Machine-learning estimates, not calculations

N incorporated on the O sublattice complexed with Ni in an interstitial position (N_O–Ni_i) in cubic Y2O3 (Ia-3) was studied in ML-estimated hybrid DFT (HSE06), where its E_bind for (N_O-Ni_i)^4+ formed from N_O^2+ + Ni_i^2+ (energy cost of separating the pair) equals -0.79 eV.
Re incorporated on the Zr sublattice complexed with a Zr vacancy (Re_Zr–V_Zr) in monoclinic ZrO2 (P2_1/c) was studied in ML-estimated hybrid DFT (HSE06), where its E_bind for (Re_Zr-V_Zr)^3+ formed from Re_Zr^3+ + V_Zr^0 (energy cost of separating the pair) equals 0.06 eV.
Within ML-estimated hybrid DFT (HSE06), Ag incorporated on the Ga sublattice complexed with Cl incorporated on the N sublattice (Ag_Ga–Cl_N) in hexagonal GaN is found to have an E_bind for neutral pair from neutral constituents (energy cost of separating the pair) of 6.19 eV.
Within ML-predicted hybrid DFT (HSE06), Cl incorporated on the O sublattice complexed with P incorporated on the O sublattice (Cl_O–P_O) in tetragonal SrTiO3 is found to have an E_bind for neutral pair from neutral constituents (energy cost of separating the pair) of 1.45 eV.
F incorporated on the O sublattice complexed with P incorporated on the O sublattice (F_O–P_O) in cubic In2O3 was studied in ML-estimated hybrid DFT (HSE06), where its E_bind for (F_O-P_O)^0 formed from F_O^+ + P_O^- (energy cost of separating the pair) equals 0.65 eV.
Substitutional P complexed with substitutional Te (P_C–Te_C) in C (Fd-3m) was studied in surrogate hybrid DFT (HSE06), where its E_bind for (P_C-Te_C)^0 formed from P_C^0 + Te_C^0 (energy cost of separating the pair) equals 0.78 eV.
Within surrogate hybrid DFT (HSE06), As incorporated on the Si sublattice complexed with Na in an interstitial position (As_Si–Na_i) in quartz (SiO2) (P3_221) is found to have an E_bind for (As_Si-Na_i)^2- formed from As_Si^- + Na_i^- (energy cost of separating the pair) of 0.82 eV.
Substitutional Ga complexed with substitutional Sb (Ga_Ge–Sb_Ge) in alpha-Ge was studied in surrogate hybrid DFT (HSE06), where its E_bind for (Ga_Ge-Sb_Ge)^0 formed from Ga_Ge^- + Sb_Ge^+ (energy cost of separating the pair) equals 0.44 eV.
Within ML-estimated hybrid DFT (HSE06), a Ga-on-As antisite defect complexed with Na in an interstitial position (Ga_As–Na_i) in zinc-blende GaAs (F-43m) is found to have an E_bind for (Ga_As-Na_i)^0 formed from Ga_As^- + Na_i^+ (energy cost of separating the pair) of 0.54 eV.
Within ML-hybrid DFT (HSE06), C incorporated on the O sublattice complexed with Ta incorporated on the Al sublattice (C_O–Ta_Al) in sapphire (Al2O3) is found to have an E_bind for EF = Ev + Eg/2 (energy cost of separating the pair) of 2.42 eV.
Ti incorporated on the Ge sublattice complexed with Be in an interstitial position (Ti_Ge–Be_i) in α-quartz GeO2 (P3_121) was studied in surrogate hybrid DFT (HSE06), where its E_bind for EF = Ev + Eg/2 (energy cost of separating the pair) equals 0.23 eV.
Within surrogate hybrid DFT (HSE06), Cu incorporated on the Sc sublattice complexed with Ti incorporated on the Sc sublattice (Cu_Sc–Ti_Sc) in cubic Sc2O3 (Ia-3) is found to have an E_bind for (Cu_Sc-Ti_Sc)^+ formed from Cu_Sc^0 + Ti_Sc^+ (energy cost of separating the pair) of 0.31 eV.